Estimates for ideal, clean interfaces

When CsCl-type PrCd(111) with a hexagonal Ta2AlC(0001) overlayer is calculated with surrogate r2SCAN+rVV10, the ideal work of separation (W_sep) is 2.99 J/m2.

We ran surrogate r2SCAN+rVV10 on tetragonal CuGaSe2(110) with a cubic SrTl(110) overlayer (remark: this method failed a lab check: work of separation) and found that its ideal work of separation (W_sep) is 1.28 J/m2.

When orthorhombic AlInN2(010) [wurtzite (10-10)] with a cubic LuS(100) overlayer is calculated with surrogate r2SCAN+rVV10 (remark: this method failed a lab check: work of separation), the ideal work of separation (W_sep) is 2.04 J/m2.

We ran surrogate r2SCAN+rVV10 on P63/mmc Tm(0001) on Pm-3m SrMg(100) and found that its ideal work of separation (W_sep) is 1.79 J/m2.

We ran surrogate r2SCAN+rVV10 on tetragonal Na2HgO2(001) with a CsCl-type ThTe(111) overlayer (remark: this method failed a lab check: work of separation) and found that its ideal work of separation (W_sep) is 2.33 J/m2.

We ran surrogate r2SCAN+rVV10 on cubic TiIr3(110) with a cubic ThN(111) overlayer and found that its ideal work of separation (W_sep) is 4.92 J/m2.

We ran surrogate r2SCAN+rVV10 on rhombohedral Bi4Se3(0001) with an orthorhombic Cr3C2(100) overlayer and found that its ideal work of separation (W_sep) is 2.39 J/m2.

When cubic ZnS(110) with a bcc Ta(110) overlayer is calculated with surrogate r2SCAN+rVV10 (remark: this method failed a lab check: work of separation), the ideal work of separation (W_sep) is 2.6 J/m2.

When tetragonal Mn2Au(110) with a cubic TiC(100) overlayer is calculated with surrogate r2SCAN+rVV10, the ideal work of separation (W_sep) is 2.31 J/m2.

When hexagonal WC(10-10) with a cubic ZrIr3(100) overlayer is calculated with surrogate r2SCAN+rVV10, the ideal work of separation (W_sep) is 6.28 J/m2.

We ran surrogate r2SCAN+rVV10 on monoclinic Sb2AsS2(20-1) with a cubic RbAu(100) overlayer and found that its ideal work of separation (W_sep) is 0.55 J/m2.

We ran surrogate r2SCAN+rVV10 on Fm-3m Pb(100) on R-3m RbLaO2(10-14) (remark: this method failed a lab check: work of separation) and found that its ideal work of separation (W_sep) is 0.51 J/m2.

When mullite-type Bi2Al4O9(100) with a monoclinic Pt3Si(10-1) overlayer is calculated with surrogate r2SCAN+rVV10 (remark: this method failed a lab check: work of separation), the ideal work of separation (W_sep) is 1.44 J/m2.

We ran surrogate r2SCAN+rVV10 on Pm-3m RuAl(110) on P-6m2 ZrTe(10-10) and found that its ideal work of separation (W_sep) is 1.52 J/m2.

When trigonal BaMg2P2(10-11) with a B2 VTc(100) overlayer is calculated with surrogate r2SCAN+rVV10 (remark: this method failed a lab check: work of separation), the ideal work of separation (W_sep) is 2.08 J/m2.

When cubic RbF(100) with an antiperovskite Ti3AlN(100) overlayer is calculated with surrogate r2SCAN+rVV10 (remark: this method failed a lab check: work of separation), the ideal work of separation (W_sep) is 0.67 J/m2.

We ran surrogate r2SCAN+rVV10 on cubic InAs(110) with a tetragonal Li2CN2(101) overlayer and found that its ideal work of separation (W_sep) is 0.38 J/m2.

When cubic V3Ge(100) with a tetragonal FePt(101) overlayer is calculated with surrogate r2SCAN+rVV10, the ideal work of separation (W_sep) is 4.22 J/m2.

We ran surrogate r2SCAN+rVV10 on CuAl2-type Ta2Si(101) covered by Sn(100) (remark: this method has passed no lab check, and failed one on pairs that react) and found that its separation work is 2.34 J/m2.

When tetragonal ScPO4(100) with a cubic BAs(111)B overlayer is calculated with surrogate r2SCAN+rVV10, the ideal work of separation (W_sep) is 1.1 J/m2.

When tetragonal SnO2(100) with a tetragonal WB(001) overlayer is calculated with surrogate r2SCAN+rVV10 (remark: this method failed a lab check: work of separation), the ideal work of separation (W_sep) is 2.07 J/m2.

When I-4 Zr3Te(101) on P63/mmc CrSb(10-10) is calculated with surrogate r2SCAN+rVV10, the ideal work of separation (W_sep) is 2.24 J/m2.

When cubic AlAs(111)B with a B2 HoRh(111) overlayer is calculated with surrogate r2SCAN+rVV10 (remark: this method failed a lab check: work of separation), the ideal work of separation (W_sep) is 2.77 J/m2.

When cubic RbAu(100) with a fcc Cu(100) overlayer is calculated with surrogate r2SCAN+rVV10 (remark: this method failed a lab check: work of separation), the ideal work of separation (W_sep) is 1.47 J/m2.